Approximate values from a learned model for possibly hypothetical materials:

tetragonal SrCaLaYMo4As4 (I4/mmm, no. 139) by ML-r2SCAN meta-GGA => electronic DOS g(E_F) 0.480 per eV per atom
orthorhombic YMg5Ir2 (Immm, no. 71) by ML-r2SCAN meta-GGA => imaginary part of the interband dielectric function at 3 eV 10.4
AgInGeTe4 (I-4) by ML-r2SCAN+rVV10 and r2SCAN => absolute value of the hydrostatic piezoelectric charge coefficient 0.00 pC/N
La2Te2S (Cc) by ML-r2SCAN+rVV10 and r2SCAN => total integrated IR intensity 1958 km/mol
Ho4O4(AsO4)I (P42/m) by ML-r2SCAN meta-GGA => conduction-band effective mass along c 0.59 mₑ
monoclinic silver dicyanamide (P2_1/c, no. 14) by ML-r2SCAN meta-GGA => VB1–VB2 splitting 0.000 eV
cubic SrV7O12 (Im-3, no. 204), neutral missing oxygen atom (Va_O), O-rich by ML-r2SCAN+U => formation energy before relaxation 5.2 eV
orthorhombic Ta2CuRh (Ama2, no. 40) by ML-r2SCAN meta-GGA => imaginary part of the interband dielectric function at 1 eV 44.7